Q: What does ML-r2SCAN give for VAlLa$_{3}$S$_{7}$ [P6$_{3}$] (remark: without LO-TO splitting)?
A: The highest zone-center phonon frequency is 474 cm⁻¹.

Q: What does ML-r2SCAN give for HfAg$_{2}$Te$_{3}$ [R$\bar{3}$m]?
A: The shear modulus is 18 GPa.

Task: estimate the ML-r²SCAN+rVV10 with HSE06 band edges result for SrMoO$_{4}$(112) with a Hf(0001) overlayer.
Answer: electron barrier 0.7 eV

Task: estimate the ML-r2SCAN result for ZrTa63N64 [Fm-3m].
Answer: formation energy -1.0 eV per atom

Q: What does ML-HSE06, on the structure from r²SCAN give for Hg$_{4}$Be$_{6}$Li$_{5}$B$_{5}$O$_{20}$ [R3m]?
A: The electronic permittivity in HSE06 is 3.4.

Q: What does ML-HSE06 + spin-orbit coupling give for the In$_{0.6875}$Al$_{0.3125}$P/In$_{0.1875}$Ga$_{0.8125}$As$_{0.75}$Sb$_{0.25}$ heterojunction, strained to GaAs (001) (remark: this method failed a lab check)?
A: The electron barrier from the first layer into the second is -0.4 eV.

Task: estimate the ML-r²SCAN+U result for BaLa3Mn4O10 [Cc].
Answer: bulk modulus 131 GPa

Task: estimate the ML-r²SCAN+rVV10 result for amorphous Al$_{23.9}$Ba$_{15.6}$Zr$_{6.4}$O$_{33.5}$N$_{20.5}$ (remark: a learned potential made the glass).
Answer: Young's modulus 84 GPa

Q: What does ML-r2SCAN give for ZrBi$_{4}$Si$_{5}$O$_{18}$ [C2]?
A: The electronic permittivity by r2SCAN is 3.8.

Q: What does ML-r²SCAN+rVV10 with HSE06 band edges give for MgGeAs$_{2}$(100) with an Au(111) overlayer (remark: this method failed a lab check)?
A: The electron barrier is 1.0 eV.

Task: estimate the ML-HSE06 result for Be$_{9}$Mg$_{3}$Se$_{13}$S$_{7}$ [C2/m].
Answer: electronic permittivity 5.6

Q: What does ML-r²SCAN+rVV10 with HSE06 band edges give for Cl on S's site in LiCuS [Pnma] (remark: further charges may be stable)?
A: The transition level above valence band (+1/0) is 1.8 eV.